Estimates, from a fitted model

ML-estimated Young's modulus [GPa]:
AlBDy₃ is 102
Sb₀.₈Co₆.₃₂W₀.₇₉₂Mo₀.₀₈₈ is 223
C₂Zr is 277
Re5SiBr2 is 114
EuMg0.97Pr0.03Si is 84
Cl₃OTa is 29.4
Mn₁₇Pt₃₁ is 243
CdCu₂SiSeS₀.₉O₂.₁ is 79
C₅CdHfTaTiW is 360
BaFe₂Gd₂O₇ is 177
Gd₀.₇₅Zr₀.₂₅ is 61
RuSe₄Si is 68
Al₂O₇SrY₂ is 264
TiC₀.₁₄N₀.₇₂₃₈In₀.₀₄₆₂ is 386
Co₂Cu₂Nb₂O₉ is 137
Ti₀.₀₂V₀.₉₈C is 449